ML-r2SCAN+rVV10 gives La6Sb2P3S (C2/m) a reflectance at a wavelength of 450 nm of 33 %.
ML-r2SCAN+rVV10 gives hexagonal P1 Sn1 Tl1 (P63mc, #186) a reflectance at a wavelength of 450 nm of 54 %.
ML-r2SCAN meta-GGA gives tetragonal Hf2 Rh2 Sn1 (P4/mbm, #127) a reflectance at a wavelength of 450 nm of 50 %.
ML-r2SCAN+rVV10 gives tetragonal Au2 Sn1 Te4 Zn1 (I-42m, #121) a reflectance at a wavelength of 450 nm of 33 %.
ML-r2SCAN meta-GGA gives orthorhombic Hf1 Ir6 Zn5 (Immm, #71) a reflectance at a wavelength of 450 nm of 47 %.
ML-r2SCAN+rVV10 predicts that tetragonal As1 Ca1 In2 (P4/mmm, #123) has a reflectance at a wavelength of 450 nm of 64 %.
ML-r2SCAN meta-GGA gives orthorhombic Ir1 V9 (Cmmm, #65) a reflectance at a wavelength of 450 nm of 55 %.
ML-r2SCAN meta-GGA gives monoclinic Sb2 Te2 Ti3 (C2/m, #12) a reflectance at a wavelength of 450 nm of 43 %.
ML-r2SCAN meta-GGA gives hexagonal Sb1 Sc1 (P-6m2, #187) a reflectance at a wavelength of 450 nm of 45 %.
ML-r2SCAN meta-GGA predicts that tetragonal La2 P3 Pd4 Zn1 (P-4m2, #115) has a reflectance at a wavelength of 450 nm of 42 %.
ML-r2SCAN meta-GGA gives tetragonal B2 Mg1 Mo1 Pt6 (P4/mmm, #123) a reflectance at a wavelength of 450 nm of 59 %.
ML-r2SCAN meta-GGA predicts that tetragonal Be2 Ir7 Mn1 Rh2 Ta2 (I4/mmm, #139) has a reflectance at a wavelength of 450 nm of 57 %.